Values estimated by a neural network for materials that may not exist (not calculations):

Ir3Al on HfSiO4, with 4.5 interfacial O atoms per nm² / ML-DFT (r2SCAN) (remark: a learned potential made the glass; this method failed a lab check) / effective work function 5.23 eV
Cd3Sn on ZrO2 / ML-DFT (r2SCAN) (remark: a learned potential made the glass; this method failed a lab check) / effective work function 4.02 eV
crystalline Hf3Al on SiO2 / ML-DFT (r2SCAN) (remark: a learned potential made the glass; this method failed a lab check) / effective work function 3.73 eV
largely disordered PbTi on amorphous ZrO2 / ML-DFT (r2SCAN) (remark: a learned potential made the glass; this method failed a lab check) / effective work function 3.74 eV
largely disordered PbW on HfO2, with 2 interfacial O atoms per nm² / ML-DFT (r2SCAN) (remark: a learned potential made the glass; this method failed a lab check) / effective work function 4.31 eV
crystalline W3Sr on ZrO2, with 7 interfacial O atoms per nm² / ML-DFT (r2SCAN) (remark: a learned potential made the glass; this method failed a lab check) / effective work function 3.47 eV
Os3Ta on ZrO2 / ML-DFT (r2SCAN) (remark: a learned potential made the glass; this method failed a lab check) / effective work function 4.29 eV
crystalline Pt3Nb on ZrO2 / ML-DFT (r2SCAN) (remark: a learned potential made the glass; this method failed a lab check) / effective work function 4.55 eV